ML estimates for materials that may not exist:

When trigonal GdGa2Sn2 (P-3m1) is calculated with ML-r2SCAN, the magnetic polarization J is 0.122 T. We ran ML-r2SCAN on TaNb4Mo3 (P4/mmm) and found that its magnetic polarization J is 0.037 T. When monoclinic Sr3Ta2CuBi2S6O6 (C2/c) is calculated with ML-HSE06, the magnetic polarization J is 0.010 T. We ran ML-r2SCAN on cubic Sr6La8Fe3OsO28 (Pm-3m) and found that its magnetic polarization J is 0.120 T. We ran ML-r2SCAN+U+rVV10 on rhombohedral Co7AlO12 (R-3) and found that its magnetic polarization J is 0.000 T. We ran ML-r2SCAN on hexagonal LaCu3 (P6_3/mmc) and found that its magnetic polarization J is 0.021 T. When triclinic OsSb4Te11O48 (P-1) is calculated with ML-r2SCANh, the magnetic polarization J is 0.016 T. We ran ML-r2SCAN on orthorhombic MgMnAuSi6 (Pca2_1) and found that its magnetic polarization J is 0.002 T.